# Surrogate-model predictions for known or invented materials

When PrBeZn2P3 (space group P6_3/mmc) is calculated with ML-DFT (r2SCAN), the static dielectric constant is 21.7.
When TlMnV3O9 (space group P-1) is calculated with ML-r2SCAN+U, the effective mass of electrons is 8.4 m_e.
We ran ML-DFT (r2SCAN) on Zr3Fe8 (space group C2/m) and found that its E_form is -0.12 eV atom⁻¹.
When La3Sc3Si4IrPt (space group Pnma) is calculated with ML-DFT (r2SCAN), the plasma frequency is 1.58 eV.
We ran ML-DFT (r2SCAN) on KTiW2Si6N12 (space group P-62m) and found that its shear modulus is 57 GPa.
When YSiHBrF3 (space group Cmcm) is calculated with ML-DFT (r2SCAN), the E_form is -2.64 eV atom⁻¹.
When a film of crystalline AlV on Al2O3 is calculated with ML-DFT (r2SCAN) (remark: a learned potential made the glass), the work of separation W_sep without relaxation is 1.97 J m-2.
We ran ML-HSE06 + SOC on SiGe (28.125% Ge)/SiGe (6.25% Ge), coherently strained to (001)-oriented Ge (remark: this method failed a lab check) and found that its ΔEv (Si0.71875Ge0.28125 relative to Si0.9375Ge0.0625) is 0.09 eV.
We ran ML-r2SCAN+rVV10 on rhombohedral B13C2(01-12)/cubic ErAuSn(110) (remark: this method failed a lab check) and found that its work of separation is 2.78 J m-2.
When the (11-20) surface of LaPt2P7F24 (space group R3m) is calculated with ML-r2SCAN+rVV10, the E_vac − E_VBM is 6.75 eV.
We ran ML-r2SCAN+rVV10 on Hg7BiP (space group Pmmm) and found that its E_form is 0.09 eV atom⁻¹.
When amorphous Si54Se46 is calculated with ML-hybrid DFT (HSE06) (remark: a learned potential made the glass), the estimated energy gap excluding band tails is 2.35 eV.
We ran ML-r2SCAN+rVV10 on K2ZnSiTe4 (space group I-42m) and found that its effective mass of electrons is 0.34 m_e.
We ran ML-r2SCAN+rVV10 on SbBO3 (space group C2/c) and found that its hole effective mass mp* is 2.30 m_e.
We ran ML-DFT (r2SCAN) on CuMnB4 (space group P6/mmm) and found that its shear modulus is 130 GPa.
We ran ML-DFT (r2SCAN) on Cr2AlB2 (space group Cmmm) and found that its E_form is -0.39 eV atom⁻¹.
We ran ML-r2SCAN+rVV10 on melt-quenched amorphous In0.03Si0.18Te0.79 (remark: a learned potential made the glass) and found that its formation energy per atom is 0.04 eV atom⁻¹.
When Cs3ScV2O8 (space group P-3m1) is calculated with ML-DFT (r2SCAN), the incompressibility is 50.7 GPa.
We ran ML-r2SCAN+rVV10 on melt-quenched amorphous lutetium silicon boron oxynitride (Si/(Lu+Si+B) = 0.3, B/(Lu+Si+B) = 0.09, N/(N+O) = 0.33) (remark: a learned potential made the glass) and found that its mass density (ρ) is 7.12 g/cc.
When MgCd3Te2Se2 (space group P2_1) is calculated with ML-hybrid DFT (HSE06), the estimated energy gap is 1.92 eV.
When Co4AgSbTe2 (space group P6/mmm) is calculated with ML-DFT (r2SCAN), the estimated energy gap is 0.00 eV.
When rocksaline MgMoN2(10-10) covered by cubic SrS(100), coincidence cell 4 is calculated with ML-r2SCAN+rVV10 with HSE06 band edges, the ΔEv (SrS relative to MgMoN2) is -2.75 eV.
We ran an ML model of the study of a defect (r2SCAN, against HSE06's band edges) on a H_i center in Cd2Ge2AsP3 (space group C2) (remark: further charges may be stable) and found that its formation energy of the defect with the Fermi level at mid-gap, under growth conditions that favour it is 1.34 eV.
We ran ML-DFT (r2SCAN) on Sc2MnPd5 (space group Pbam) and found that its estimated energy gap is 0.00 eV.
When Li10BrNO12 (space group Cmc2_1) is calculated with ML-DFT (r2SCAN), the effective mass of electrons is 1.20 m_e.
When K3RbNa4Hf4S12 (space group P2) is calculated with ML-r2SCAN+rVV10, the hole effective mass mp* is 1.23 m_e.
We ran ML-DFT (r2SCAN) on Ni2ZnGa(110) (space group Fm-3m) and found that its surface energy per unit area is 1.44 J m-2.
We ran ML-r2SCAN+rVV10 on bcc Li(100)/bcc W(110) (remark: this method failed a lab check) and found that its work of separation is 2.27 J m-2.
When Hg vacancy in Rb16Hg7PdF32 (space group P4/mmm) (in the growth that favours it most) is calculated with ML-r2SCAN with HSE06 band edges (remark: further charges may be stable), the midgap formation energy is 0.80 eV.
When the (111) surface of Y4Ni3Ge (space group Pmm2) is calculated with ML-DFT (r2SCAN), the workfunction is 3.37 eV.
We ran ML-r2SCAN+D3 on amorphous As39Sb21Se40 (remark: a learned potential made the glass) and found that its estimated energy gap excluding band tails is 1.38 eV.
We ran ML-DFT (r2SCAN) on the (211) surface of MgPt2Ga (space group Fm-3m) and found that its DFT-r2SCAN adsorption energy of atomic chlorine is -1.49 eV.